Surrogate-model predictions

Q: What does ML-r²SCAN+rVV10 give for the La(001)/TaN(112̄0) (ε-TaN structure) interface (remark: this method has passed no lab check, and failed one on pairs that react)?
A: The work of separation is 2.6 J/m².

Task: estimate the ML-r²SCAN+rVV10 result for Im-3m Cr(111) on F-43m InP(111)A (remark: this method failed a lab check: work of separation).
Answer: work of separation 3.3 J/m²

Q: What does ML-r²SCAN+rVV10 give for the cubic ZrC(100)/cubic SrHg(110) interface?
A: The work of separation is 1.5 J/m².

Q: What does ML-r²SCAN+rVV10 give for the orthorhombic Au₂O₃(010)/cubic BaO(100) interface?
A: The work of separation is 1.8 J/m².

Q: What does ML-r²SCAN+rVV10 give for P4/mmm TiAlN2(001) [rock salt (100)] on P42/mnm TaO2(100)?
A: The work of separation is 2.2 J/m².

Task: estimate the ML-r²SCAN+rVV10 result for the cubic NbN(100)/hexagonal HfB₂(0001) interface.
Answer: work of separation 3.7 J/m²

Task: estimate the ML-r²SCAN+rVV10 result for the cubic Ti₃AlN(110)/orthorhombic LaLuO₃(001) interface (remark: this method failed a lab check: work of separation).
Answer: work of separation 2.5 J/m²

Task: estimate the ML-r²SCAN+rVV10 result for the cubic CoGa(110)/rhombohedral BaGeF₆(011̄2) interface (remark: this method failed a lab check: work of separation).
Answer: work of separation 0.6 J/m²